According to ML-r2SCAN+rVV10, the WSi2(101)/LaCu2(10-11) interface (remark: this method failed a lab check) has a work of separation W_sep of 2.9 J/m².
At the ML-GGA-PBEsol level, the (112) YOsSb3 surface [I4mm, #107] shows a specific surface energy of 0.8 J/m².
According to ML-r²SCAN, Y4Ga3 [R-3m, #166] has a ħω_p of 2.5 eV.
According to ML-r2SCAN+rVV10 with HSE06 band edges, a substitutional Se impurity at the Br site (SeBr) in PuI2Br2 [Immm, #71] (remark: further charges may be stable) has a (0/−1) defect level above the top of the valence band of 1.0 eV.
According to ML-r2SCAN+rVV10, the (112) RbAgO surface [I4/mmm, #139] (from the bulk band edges) has an ionisation energy of 3.6 eV.
According to an ML model of a learned potential, amorphous GeSe9 has a mass density of 4.0 g/cc.
According to ML-HSE06 + SOC, GaAs0.125Sb0.875/In0.3125Al0.6875P on GaAs(001) (remark: this method failed a lab check) has a hole barrier from GaAs0.125Sb0.875 into In0.3125Al0.6875P of 1.8 eV.
At the ML-HSE level, a substitutional Sn impurity at the As site (SnAs) in CaAs [P-62m, #189] (remark: further charges may be stable) shows a (+1/0) defect level above the top of the valence band of 0.1 eV.